Machine-learning estimates, not calculations

Compound  Method  Remark  Ideal work of separation [J/m2]
cubic Ti₂C(111) deposited on orthorhombic IrSi(010)  ML-estimated r²SCAN+rVV10  -  5.16
P63/mmc TiSe(10-10) on Pm-3n V3Si(100)  ML-estimated r²SCAN+rVV10  -  2.69
P-3m1 TiTe2(0001) on Im-3m Ta(110)  ML-estimated r²SCAN+rVV10  -  1.96
RuAl(110)/B-type pentoxide-type Ta₂O₅(110)  ML-estimated r²SCAN+rVV10  this method failed a lab check: a work of adhesion's change between two substrates  1.35
Fm-3m Rb2Te(110) on F-43m CdSe(110)  ML-estimated r²SCAN+rVV10  -  0.52
Fm-3m TaC(100) on Pnma SrSnO3(001)  ML-estimated r²SCAN+rVV10  this method failed a lab check: work of separation  2.16
orthorhombic Pd₇Se₄(010) deposited on rhombohedral RbHoS₂(0001)  ML-estimated r²SCAN+rVV10  this method failed a lab check: work of separation  0.42
tetragonal YB₄(100) deposited on cubic NdSe(100)  ML-estimated r²SCAN+rVV10  -  1.75
Cmc21 Rb2Se3(110) on C2/m Zn2V2O7(110)  ML-estimated r²SCAN+rVV10  -  0.64
cubic PrMg(100) deposited on orthorhombic BaI₂(100)  ML-estimated r²SCAN+rVV10  this method failed a lab check: work of separation  0.74
tetragonal Fe₂B(001) deposited on W(100) [Pm-3n]  ML-estimated r²SCAN+rVV10  -  6.15
Pm-3m BaMoO3(100) on Cmcm ScSi(010)  ML-estimated r²SCAN+rVV10  -  2.54
cubic Ba₃SnO(110) deposited on cubic TmTl(100)  ML-estimated r²SCAN+rVV10  -  1.21
F-43m BeS(110) on I41/a CaZnF4(101)  ML-estimated r²SCAN+rVV10  -  1.52
Ga(010)/rhombohedral MoB2-type MoB₂(10−14)  ML-estimated r²SCAN+rVV10  this method has passed no lab check, and failed one on pairs that react  2.64
R-3m CuRhO2(10-14) on P21/c Sr2B2O5(001)  ML-estimated r²SCAN+rVV10  -  0.59
orthorhombic Ca₃Ti₂O₇(110) deposited on orthorhombic InGaN₂(010) [wurtzite (10-10)]  ML-estimated r²SCAN+rVV10  -  1.42
Zn(0001)/B-terminated aluminium diboride-type TiB₂(0001)  ML-estimated r²SCAN+rVV10  this method has passed no lab check, and failed one on pairs that react  2.53
cubic Ti₃InN(100) deposited on cubic Fe₃O₄(100)  ML-estimated r²SCAN+rVV10  -  4.41
tetragonal Ta₃B₂(100) deposited on hexagonal CuS(0001)  ML-estimated r²SCAN+rVV10  -  4.09
hexagonal Dy(0001) deposited on hexagonal Sr(0001)  ML-estimated r²SCAN+rVV10  -  1.32
cubic HfW₂(100) deposited on TaN(10-11) [P-62m]  ML-estimated r²SCAN+rVV10  -  4.55
Fm-3m Cu(111) on P63mc GaN(10-10)  ML-estimated r²SCAN+rVV10  this method failed a lab check: work of separation  1.99
tetragonal Mo₅Ge₃(100) deposited on cubic MnS(100)  ML-estimated r²SCAN+rVV10  this method failed a lab check: work of separation  1.48